Estimates from a network trained on simulations for known or invented materials

ML-r2SCAN and r2SCAN+rVV10 run on Sr3Ge2As4 (space group C2/c) finished: electronic dielectric constant = 9.4
ML-HSE run on Sc2Sr3P4 (space group #15) finished: predicted bandgap = 1.94 eV
ML-r2SCAN+rVV10 run on MgCuTe2(110) slab (space group #122) finished: surface formation energy = 0.47 J/m^2
ML-r²SCAN run on K5BrCl4 (space group #166) finished: rigidity modulus = 10.4 GPa
ML-r²SCAN run on amorphous hafnium oxide/Pb3Mo interface (remark: a learned potential made the glass) finished: rigid work of separation = 0.31 J/m^2
ML-r²SCAN run on HfC (space group Fm-3m), (100) surface finished: r2SCAN Ead(OH) = -0.27 eV
ML-r2SCAN+rVV10 run on Sr2RaKCs2Sb3 (space group #173) finished: mean linear CTE at 300 K = 18.7 ppm/°C
ML-r2SCAN and r2SCAN+rVV10 run on NaAlSe2 (space group I-42d) finished: static k value = 7.5
ML-r2SCAN+rVV10 run on Zr4O6(OH)4·H2O (space group #9) finished: predicted bandgap = 4.45 eV
ML-HSE run on WBa3O5Cl2 (space group #63) finished: predicted bandgap = 5.15 eV
ML-r²SCAN run on non-crystalline La–Al–Zr–Hf–O (22.5 at.% La, 6.5 at.% Al, 6.1 at.% Zr, 3.1 at.% Hf and 61.8 at.% O) (remark: a learned potential made the glass) finished: DC dielectric constant = 22.6
ML-HSE run on Cu3AgO2 (space group #166), Cr-for-Cu substitution (remark: further charges may be stable) finished: (+1/0) level relative to the valence band maximum = 1.07 eV
ML-r2SCAN+rVV10 run on Cs2AuSi (space group I-42m), neutral Si vacancy, Si-rich finished: energy of formation = 1.16 eV
ML-r²SCAN run on AgAl4Sc14Ba2 (space group #8) finished: predicted bandgap = 0.00 eV
ML-r²SCAN run on Ca2Zn9La3 (space group #98) finished: rigidity modulus = 23.2 GPa
ML-HSE run on MgGeN3H6Br3 (space group C2/c) finished: electronic dielectric constant = 3.18
ML-r2SCAN+rVV10 run on SrBr2F8(112) slab (space group #82), from the bulk band edges finished: ionization potential (IP) = 8.21 eV
ML-r²SCAN run on Sr8Si11 (space group Imm2), Si and Sr on each other's sites, charge: 0 finished: swap energy ΔE_swap for two nearby atoms = 3.21 eV
ML-r2SCAN+rVV10 with HSE06 band edges run on interface between iridium (001) and gallium phosphate (01−12) (berlinite structure) finished: φBn = 2.81 eV
ML-r²SCAN run on InGaTe3 (space group Cc) finished: predicted bandgap = 1.01 eV
ML-r2SCAN+rVV10 run on ZrZn2MgPN5(10-1) slab (space group #4) finished: surface formation energy = 1.68 J/m^2
ML-r²SCAN run on Ti (space group P63/mmc), dilute Zr solute finished: solution energy relative to the elemental solute = 0.32 eV
ML-r2SCAN+rVV10 run on NpBaLiO5(010) slab (space group #15) finished: surface formation energy = 0.70 J/m^2
ML-r²SCAN run on non-crystalline Si–Mg–Sr–O–N (17.2 at.% Si, 16.3 at.% Mg, 10.6 at.% Sr, 44.7 at.% O and 11.2 at.% N) (remark: a learned potential made the glass) finished: ΔEf = -2.63 eV per atom